compound, space group, system, theory, remark, result
Br1 Ca3 Cl5, "Cmmm, No. 65", -, ML-r²SCAN+rVV10, -, predicted band gap 5.51 eV
Fe6CoNi, P4/mmm, (221) surface, ML-r2SCAN meta-GGA, -, work function 4.28 eV
iron selenide (FeSe₅), "Cmcm, No. 63", "interchange of one Se atom and one Fe atom, charge: 0", ML-r²SCAN+rVV10, -, energy to exchange two nearby atoms 1.87 eV
MnSb2SiO6, P-1, -, ML-r²SCAN+U, -, hole mass 8.2 m_e
"interface of PbZrO₃ with Sr₀.₅Pb₀.₅Zr₀.₂₅Hf₀.₇₅O₃, strained to LaScO₃ (001)", -, -, an ML model of a dielectric-dependent hybrid + SOC, this method failed a lab check, electron barrier from the first layer into the second 0.71 eV
CoAs2Ge3, Pnma, (100) surface, ML-RPBE, -, adsorption energy of S by RPBE -0.30 eV
monolayer HfSe2 on TiN(100), -, -, ML-r²SCAN+rVV10, -, unrelaxed work of separation 0.90 J/m²
Fe3 O4 Pt1 S3 Se1(0001) slab, "R3̄m, No. 166", -, ML-r2SCAN meta-GGA, -, surface energy 0.08 J/m²
beryllium tin carbide (Be₅SnC₄), "Pnnm, No. 58", -, ML-r2SCAN meta-GGA, -, bulk modulus 167 GPa
PoTe5Pd9S12, Cmmm, -, ML-r2SCAN meta-GGA, -, bulk modulus 69 GPa
CrB(010)/Ga₂Te₅(101), -, -, ML-r²SCAN+rVV10 with HSE06 band edges, this method failed a lab check, electron barrier 0.67 eV
B3 Ca4 O10 Tl1, "Cm, No. 8", substitutional arsenic on the thallium site, ML-HSE06 hybrid DFT, further charges may be stable, transition level above valence band (0/-1) 3.67 eV
intermetallic SrCaAuBi, "F4̄3m, No. 216", temperature: 300, ML-r2SCAN meta-GGA, -, mean lattice thermal conductivity with one isotope of each element at 300 K by the Boltzmann equation in r2SCAN 0.66 W/(m K)
Ge3 N6 Sc2(011̄2) slab, "R3̄c, No. 167", -, ML-r²SCAN+rVV10, -, ionization potential 5.26 eV
a-Al₂₀.₉Sc₁₁.₆Hf₆.₂O₆₁.₂, -, -, ML-r²SCAN with HSE06's shift, a learned potential made the glass; this method failed a lab check, predicted Tauc gap 5.77 eV
a-Si₃₀.₆Al₄.₈Ba₄.₄O₃₄.₉N₂₅.₃, -, -, ML-r²SCAN+rVV10, a learned potential made the glass, density 3.13 g/cm³